Si0.47Al0.43Hf0.1O1.78 glass
functional: ML-r2SCAN with HSE06's shift
remark: a learned potential made the glass; this method failed a lab check
estimated Tauc-plot optical bandgap: 6.26 eV

Si0.38La0.29Al0.22Y0.11O1.69 glass
functional: ML-r2SCAN with HSE06's shift
remark: a learned potential made the glass; this method failed a lab check
estimated Tauc-plot optical bandgap: 6.32 eV

amorphous Al58Co42 oxide
functional: ML-r2SCAN with HSE06's shift
remark: a learned potential made the glass; this method failed a lab check
estimated Tauc-plot optical bandgap: 4.08 eV

amorphous As51Ti32W17 oxide
functional: ML-r2SCAN with HSE06's shift
remark: a learned potential made the glass; this method failed a lab check
estimated Tauc-plot optical bandgap: 4.14 eV